Learned estimates of DFT results for real and hypothetical materials.

mercury cadmium zinc telluride Hg2Cd2ZnTe5 (I-4m2), neutral vacancy on the mercury sublattice, at the Hg-rich extreme | ML-r²SCAN+rVV10 | formation enthalpy: 1.28 eV
CoLaTeO6 (P312) | ML-DFT (r2SCAN) | directionally averaged lattice thermal conductivity κl at room temperature for a monoisotopic composition (Peierls–Boltzmann equation, r2SCAN): 9.7 W m-1 K-1
LuBa2SbO6 (P2221) | ML-DFT (r2SCAN) | electronic part of the relative permittivity (εel): 3.97
intermetallic MnFe2Sc3 (P4/mmm) | ML-hybrid DFT (HSE06) | predicted bandgap energy: 0.00 eV
SbI (C2/m), temp. 300 K | ML-r²SCAN+rVV10 | phonon thermal conductivity of the isotopically pure crystal: 1.07 W m-1 K-1
Cu5Pt4 (I4/mmm) | ML-DFT (r2SCAN) | ħω_p: 5.49 eV
BP(110) covered by LaRh3 | ML-DFT (r2SCAN) | energy per unit interface area: 0.49 J m⁻²
amorphous Sr0.66Si0.34O0.771N0.38 | ML-r²SCAN with HSE06's shift (remark: a learned potential made the glass; this method failed a lab check) | predicted band gap energy by the Tauc method: 3.46 eV